A fitted model's guesses (not first-principles results).

At the ML-r²SCAN level, Bi2CoTiO6 (space group Cm) shows a B_0 of 83 GPa.
According to ML-r²SCAN, cubic K2LiCrF6 (space group Fm-3m) has a B_0 of 55 GPa.
According to ML-r²SCAN, hexagonal LuNiSn (space group P-62m) has a B_0 of 110 GPa.
At the ML-r²SCAN level, tetragonal TiTaMo (space group I4mm) shows a B_0 of 180 GPa.
According to ML-r²SCAN, triclinic Ba3RuP3 (space group P1) has a B_0 of 42.6 GPa.
According to ML-r2SCAN+rVV10, monoclinic Tb3HfSe6 (space group P21/m) has a B_0 of 73 GPa.
According to ML-r²SCAN, Fe2Pt3Ga (space group P4/mmm) has a B_0 of 211 GPa.
According to ML-r²SCAN, monoclinic Y3Ir4In2 (space group C2/m) has a B_0 of 127 GPa.